# Surrogate-model predictions (not first-principles results)

Task: estimate the ML-r2SCAN shifted to the HSE06 gap result for AsMgIn2O6 (R3).
Answer: estimated onset above band gap 0.423 eV